Within ML-r2SCAN, Mo3Ru3B (Fd-3m, #227) is found to have a stiffness coefficient c44 of 124.2 GPa.
Within ML-r2SCAN, BaSiOF4 (I-4, #82) is found to have a stiffness coefficient c44 of 17.9 GPa.
Within ML-r2SCAN+rVV10, Ca2AgAuAs2 (P-6m2) is found to have a stiffness coefficient c44 of 26.3 GPa.
Ca3Cs2Te4 (C2/m, #12) was studied in ML-r2SCAN+rVV10, where its stiffness coefficient c44 equals 9.7 GPa.
Y8As4Se3 (C2/m, #12) was studied in ML-r2SCAN, where its stiffness coefficient c44 equals 51.6 GPa.
Within ML-r2SCAN, PbRaO3 (R3c) is found to have a stiffness coefficient c44 of 44.1 GPa.
BaCu3Ge (Cmcm, #63) was studied in ML-r2SCAN, where its stiffness coefficient c44 equals 25.4 GPa.
Hf4Zr6Sn5S5 (I-4m2) was studied in ML-r2SCAN, where its stiffness coefficient c44 equals 49.7 GPa.
Within ML-r2SCAN, MoPuPt2 (P4/mmm, #123) is found to have a stiffness coefficient c44 of 88.9 GPa.
Within ML-r2SCAN, YVO4 (Cmcm) is found to have a stiffness coefficient c44 of 32.9 GPa.
Mg2Sn2NP3 (C2) was studied in ML-r2SCAN+rVV10, where its stiffness coefficient c44 equals 45.6 GPa.
Within ML-r2SCAN, TaPd9In2 (P4/mmm, #123) is found to have a stiffness coefficient c44 of 92.9 GPa.
ordered YW0.5Mo0.5 (P4/mmm, #123) was studied in ML-r2SCAN, where its stiffness coefficient c44 equals 32.0 GPa.
Hf3Zn2Ge4 (C2/m, #12) was studied in ML-r2SCAN, where its stiffness coefficient c44 equals 61.5 GPa.
BaNi2P2 (I4/mmm, #139) was studied in ML-r2SCAN, where its stiffness coefficient c44 equals 43.9 GPa.
Sr4ZnGa3 (Pmm2, #25) was studied in ML-r2SCAN, where its stiffness coefficient c44 equals 18.6 GPa.
C8H14N2O9Ca (C2/c, #15) was studied in ML-r2SCAN+rVV10, where its stiffness coefficient c44 equals 11.1 GPa.
Fr3SiGe3 (Imm2, #44) was studied in ML-r2SCAN, where its stiffness coefficient c44 equals 8.5 GPa.
Within ML-r2SCAN, V6ZnAl5 (Immm, #71) is found to have a stiffness coefficient c44 of 126.2 GPa.
Within ML-r2SCAN+U, CoWO3(SeO4) (Pbcm, #57) is found to have a stiffness coefficient c44 of 38.2 GPa.
Within ML-r2SCAN, Ti6RuSb2 (P-62m, #189) is found to have a stiffness coefficient c44 of 72.2 GPa.
In4Ag4Se2S3O3 (C2, #5) was studied in ML-r2SCAN, where its stiffness coefficient c44 equals 12.7 GPa.
Zn2CrNbO6 (P21/c, #14) was studied in ML-r2SCAN+U, where its stiffness coefficient c44 equals 96.8 GPa.
Within ML-r2SCAN+rVV10, Sb3SiTe4 (I-42m, #121) is found to have a stiffness coefficient c44 of 6.5 GPa.
Within ML-r2SCAN, Ca3Ag3Au2 (Pmmm, #47) is found to have a stiffness coefficient c44 of 23.8 GPa.
Cu8SnSi3S12 (P1, #1) was studied in ML-r2SCAN, where its stiffness coefficient c44 equals 45.3 GPa.
Rh2(TeO3)3 (P63/m, #176) was studied in ML-r2SCAN, where its stiffness coefficient c44 equals 26.7 GPa.
Bi5Pt4Sn (P4/mmm, #123) was studied in ML-r2SCAN, where its stiffness coefficient c44 equals 10.5 GPa.
Within ML-r2SCAN+rVV10, Ge16H12MnN8 (C2/c, #15) is found to have a stiffness coefficient c44 of 15.5 GPa.
Within ML-r2SCAN, Sr12FeCoSb4 (Pmn21, #31) is found to have a stiffness coefficient c44 of 17.6 GPa.
YFe9CuPt2Rh4 (R-3m) was studied in ML-r2SCAN, where its stiffness coefficient c44 equals 56.1 GPa.
Within ML-r2SCAN+rVV10, Zn10Ga5Ag5Te8S12 (P1, #1) is found to have a stiffness coefficient c44 of 26.1 GPa.